Machine-learning estimates, not calculations

Crystal	Space group	System	Theory	Result
HfO2	P21/c	As interstitial [+1], monoclinic	ML-r2SCAN	diffusion barrier 2.76 eV
CdTe	F-43m	interstitial Pd diffusion, zinc-blende, charge 0	ML-estimated r2SCAN	long-range migration barrier 0.44 eV
SiC	P63mc	interstitial In atom [0], 4H	ML-HSE06	rate-limiting migration barrier 2.04 eV
AlN	-	Ar interstitial in the 0 charge state, wurtzite	ML-predicted HSE06	migration barrier 1.08 eV
zinc-blende GaSb	-	Sc_Ga with a neighbouring V_Ga with charge -3	surrogate r2SCAN	diffusion barrier 2.03 eV
C54 TiSi2	-	substitutional Mg on the Ti sublattice diffusing with a Ti vacancy	ML-predicted r2SCAN	migration enthalpy 3.87 eV
GaP	F-43m	interstitial Ta diffusion, zinc-blende, charge +2	ML-estimated r2SCAN	diffusion barrier 1.69 eV
Al2O3	-	mobile interstitial P with charge +3, θ-phase	ML-predicted r2SCAN	migration barrier 1.91 eV
BeO	P63mc	Ru interstitial in the +2 charge state, wurtzite	ML-predicted r2SCAN	kinetic barrier to long-range diffusion 2.51 eV
LaAlO3	-	+6 state of interstitial Cr, rhombohedral	surrogate r2SCAN	migration energy 2.91 eV
GaN	P63mc	interstitial tin diffusion, wurtzite, charge 0	estimated r2SCAN	migration energy 1.45 eV